| Crystal | Space group | Theory | Calculated density [g/cm³] |
|---|---|---|---|
| Cu3Ni2Zn2As4 | P-3m1 | ML-DFT (r2SCAN) | 7.2 |
| Cs3V3C16 | P6/mmm | ML-r2SCAN+rVV10 | 3.5 |
| Sr<sub>2</sub>Cl<sub>2</sub>O<sub>5</sub> | Cm, no. 8 | ML-hybrid DFT (HSE06) | 3.4 |
| BaY15Zn4Ir12Au | R-3 | ML-DFT (r2SCAN) | 10 |
| Ba<sub>3</sub>NiGe<sub>2</sub>O<sub>8</sub> | P-3m1, no. 164 | ML-r2SCAN+U | 6.0 |
| K<sub>2</sub>NaGdI<sub>6</sub> | C2, no. 5 | ML-r2SCAN+rVV10 | 3.9 |
| ordered Cs<sub>0.5</sub>K<sub>0.5</sub>F<sub>3</sub> | P2/m, no. 10 | ML-r2SCAN+rVV10 | 3.3 |
| BaHoRh<sub>2</sub>In<sub>4</sub> | Amm2, no. 38 | ML-DFT (r2SCAN) | 8.7 |